Calculated results with some random noise added

Formula	Symmetry	System	Method	Remark	Result
α-quartz SiO2	-	nearest-neighbor pair of a N_O substitution and a Ge_Si substitution	approximate HSE06	-	binding energy of the complex formed via Ge_Si(0) + N_O(+1) + h⁺ → Ge_Si–N_O(+2) 0.33 eV
silicon	-	Te_Si substitutional defect and one Te atom in place of a host Si atom on neighbouring sites	approximate HSE06	-	binding energy (positive if they attract) (Te_Si(0) + Te_Si(+1) → Te_Si–Te_Si(+1)) 1.4 eV
HfZrO4	Pc	nearest-neighbour pair of Ta at a site normally held by Hf and an empty Zr lattice site, an ordered alloy	approximate HSE06	Ta_Hf–v_Zr can rearrange into a lower defect; v_Zr can rearrange into a lower defect	pair binding energy at total charge -1 0.89 eV
corundum (Al2O3)	-	nearest-neighbor pair of an O vacancy and a Hf_Al substitution	approximate HSE06	-	fixed-charge binding energy (q = -2) 3.53 eV